Compound	Symmetry	Case	Functional	Remark	Result
amorphous silicon aluminum oxynitride (Al/(Si+Al) = 0.23, N/(N+O) = 0.63)	-	-	ML-DFT-r2SCAN	a learned potential made the glass	low-frequency dielectric constant 7.8
chromium nitride (Cr3N)	R-3c	(11-23) surface	ML-DFT-r2SCAN	-	E_ads(O) from r2SCAN -2.21 eV
barium aluminum oxide (Ba2AlO4)	I4/mmm	(112) surface	ML-DFT-r2SCAN	-	WF 4.24 eV
Al2FeTe4AsS	P-1	-	ML-r2SCAN+rVV10	without LO-TO splitting	ω_max(Γ) 445 cm-1
silver magnesium fluoride (Ag2MgF4)	Cmmm	-	ML-DFT-r2SCAN	-	shear modulus G 13.9 GPa
Sr2Ag3MgAl4 intermetallic	P-4m2	-	ML-DFT-r2SCAN	-	formation energy -0.23 eV atom⁻¹
scandium strontium hydride (Sc3Sr5H2)	P4/mbm	(111) surface	ML-DFT-r2SCAN	-	WF 2.71 eV
In2ZnTe2Se2	C2	-	ML-r2SCAN+rVV10	-	m_h* 0.45 mₑ
Hg0.6875Zn0.3125S0.375Te0.625/Cd0.125Mg0.875S0.4375Te0.5625 on ZnTe(001)	-	-	ML-HSE06+SOC	this method failed a lab check	valence band offset of Hg0.6875Zn0.3125S0.375Te0.625 with respect to Cd0.125Mg0.875S0.4375Te0.5625 0.74 eV
Sr6Sn2O	P21/c	(10-1) surface	ML-DFT-r2SCAN	-	surface energy per unit area 0.52 J/m2
Sr2HgN2 (001) (I4/mmm) covered by cubic KHgF3 (100)	-	-	ML-r2SCAN+rVV10	this method failed a lab check	W_sep 2.17 J/m2
PdTe2 contact to Ga2AsSb (110)	-	-	ML-DFT-r2SCAN	-	energy per unit interface area 0.45 J/m2